Machine-learning estimates, not calculations

| Formula | Functional | Work of separation [J/m²] |
|---|---|---|
| NiMnSb (100) on TiC (100) | ML-estimated r²SCAN+rVV10 | 2.96 |
| HoRh (110) on YB2 (10-10) | ML-estimated r²SCAN+rVV10 | 3.82 |
| Pbam Ru5Si3(010) on Fm-3m HoS(100) | ML-estimated r²SCAN+rVV10 | 2.46 |
| V2C (110) on NbSe2 (0001) | ML-estimated r²SCAN+rVV10 | 2.79 |